Estimated by a model fitted to DFT

* Si, Zr_int, q = +2, diamond-cubic: ML-HSE06 migration enthalpy 2 eV
* HfZrO4 in Pc, Ta substituting for Zr and Sc at a site normally held by Hf on neighbouring sites, an ordered alloy: ML-HSE06 (remark: shallow levels aren't counted) thermodynamic charge transition level (-2/-4) from the valence band 5.34 eV
* monoclinic HfO2 in P21/c, first-neighbour pair formed by one N atom in an interstitial position and a single Sn atom replacing Hf: ML-estimated HSE06 (remark: shallow levels aren't counted) ε(+1/-1) referenced to the valence band edge 2.56 eV
* 3C-SiC, Cu on C's site next to N on C's site: ML-predicted HSE06 (remark: shallow levels aren't counted) +2/+1 thermodynamic level (from VBM) 0.13 eV
* wurtzite AlN in P63mc, Ge_Al substitutional defect adjacent to P on the N sublattice: ML-predicted HSE06 binding energy with the Fermi level at the valence band's top -0.86 eV
* zinc-blende GaAs, P(i), q = 0: surrogate r2SCAN hopping barrier for long-range diffusion 0.78 eV
* monoclinic ZrO2, Sn substituting for Zr paired with interstitial Cr: surrogate HSE06 binding energy (positive if they attract) (Sn_Zr(-2) + Cr_i(0) → Sn_Zr–Cr_i(-2)) 0.47 eV
* cassiterite (SnO2), first-neighbour pair formed by the Cu_i defect and Ga at a site normally held by O: surrogate HSE06 (remark: shallow levels aren't counted) +5/+4 thermodynamic level below the CBM 2.15 eV
* A-type La2O3, complex of Ti on the La site and the O vacancy: ML-HSE06 (remark: shallow levels aren't counted) transition level for -1/-3 relative to the VBM 4.91 eV
* bixbyite Y2O3, 1NN complex of Ge at a site normally held by Y with Zn at a site normally held by Y: surrogate HSE06 complex binding energy for total charge -2 0.18 eV
* CaF2 in Fm-3m, interstitial Ta, q = +3, fluorite-type: surrogate r2SCAN migration barrier 2.34 eV
* h-BN in P63/mmc, 1NN complex of Zr occupying one B site with the H interstitial: surrogate HSE06 (remark: shallow levels aren't counted) transition level below conduction band (0/-1) 0.21 eV
* β-Ga2O3, As on Ga's site next to interstitial O: ML-HSE06 (remark: shallow levels aren't counted) transition level above valence band (0/-2) 3.82 eV
* α-quartz SiO2 in P3221, C in place of one Si atom paired with P replacing an O atom: ML-estimated HSE06 complex binding energy for total charge -1 1.58 eV
* rock-salt MgO, Sc on Mg's site next to interstitial Ni: ML-estimated HSE06 charge-conserving binding energy for Sc_Mg(+1) + Ni_i(+1) → Sc_Mg–Ni_i(+2) -0.46 eV
* cubic diamond (C), nearest-neighbour pair of the In-on-C substitution and the Be-on-C substitution: estimated HSE06 pair binding energy at total charge +1 6.3 eV
* SnO, mobile interstitial In in the +3 charge state, tetragonal: estimated r2SCAN migration energy 0.83 eV
* molybdenite (MoS2) in P63/mmc, nearest-neighbor pair of substitutional iodine on the sulfur sublattice and chlorine replacing a sulfur atom: surrogate HSE06 binding energy (positive if they attract) (Fermi level at the valence band's top) -0.31 eV
* zinc-blende AlAs, empty Al lattice site immediately neighbouring interstitial H: ML-predicted HSE06 (remark: shallow levels aren't counted) -1/-2 charge-state transition energy above the VBM 1.31 eV
* GaN in P63mc, P on the Ga site paired with a Ga vacancy, q = -1, wurtzite: estimated r2SCAN activation energy for migration 3.41 eV
* zinc-blende CdTe, N on Te's site next to Si on Cd's site: ML-estimated HSE06 binding energy (positive if they attract) (between neutral defects) 1.93 eV
* α-Al2O3, complex of Fe at an Al site and a Fe atom occupying an Al site: surrogate HSE06 binding energy (positive if they attract) (Fe_Al(-1) + Fe_Al(-1) → Fe_Al–Fe_Al(-2)) -0.13 eV
* GaSb in F-43m, migration of interstitial titanium, zinc-blende, charge +1: estimated r2SCAN migration enthalpy 1.33 eV
* GaP in F-43m, F_P–V_P pair, q = -1, zinc-blende: ML-predicted HSE06 activation energy for migration 2.72 eV
* Ta in Im-3m, Na_Ta-V_Ta pair, bcc: estimated r2SCAN migration barrier 1.05 eV
* zinc-blende InP in F-43m, O_P substitutional defect with Ba on the In sublattice as its nearest neighbour: ML-HSE06 fixed-charge binding energy for Ba_In(-1) + O_P(+1) → Ba_In–O_P(0) 1.47 eV
* GeO2 in P3121, Ag in interstitial configuration in charge state +2, α-quartz: ML-predicted HSE06 long-range migration barrier 0.22 eV
* ZnTe in F-43m, interstitial Mn immediately neighbouring a single Si atom replacing Te: ML-predicted HSE06 reaction energy gain for Si_Te(0) + Mn_i(+2) → Si_Te–Mn_i(+2) 0.84 eV
* tetragonal SrTiO3, Zr on Sr's site next to a vacancy of O: ML-estimated HSE06 binding energy (Fermi level at the conduction band's bottom) 0.1 eV